Surrogate-model predictions

{"formula": "Cu(100) [Fm-3m] on top of BaZrO3(110) [Pm-3m]", "xc": "ML-predicted r²SCAN+rVV10", "remark": "this method failed a lab check: work of separation", "work of separation W_sep [J m⁻²]": 1.14}
{"formula": "SiSe2(110) [Ibam] on top of MgO(100) [Fm-3m]", "xc": "ML-predicted r²SCAN+rVV10", "work of separation W_sep [J m⁻²]": 0.23}
{"formula": "ScSi(111) [Cmcm] on top of Cu2SiSe3(010) [Cc]", "xc": "ML-predicted r²SCAN+rVV10", "remark": "this method failed a lab check: work of separation", "work of separation W_sep [J m⁻²]": 1.52}
{"formula": "Co2FeSi(110) [Fm-3m] on top of MnAl(001) [P4/mmm]", "xc": "ML-predicted r²SCAN+rVV10", "work of separation W_sep [J m⁻²]": 3.93}
{"formula": "Zr(0001) on MgWO4(010) (wolframite structure)", "xc": "ML-predicted r²SCAN+rVV10", "remark": "this method failed a lab check: a work of adhesion's change between two substrates", "work of separation W_sep [J m⁻²]": 2.32}
{"formula": "Mo(100) [Im-3m] on top of TiSb2(101) [I4/mcm]", "xc": "ML-predicted r²SCAN+rVV10", "work of separation W_sep [J m⁻²]": 3.48}
{"formula": "Zr5Si3(10-10) [P63/mcm] on top of Ta4AlC3(0001) [P63/mmc]", "xc": "ML-predicted r²SCAN+rVV10", "work of separation W_sep [J m⁻²]": 4.47}
{"formula": "Zr3Si(100) [P42/n] on top of SrSb2O6(10-12) [P-31m]", "xc": "ML-predicted r²SCAN+rVV10", "remark": "this method failed a lab check: work of separation", "work of separation W_sep [J m⁻²]": 4.11}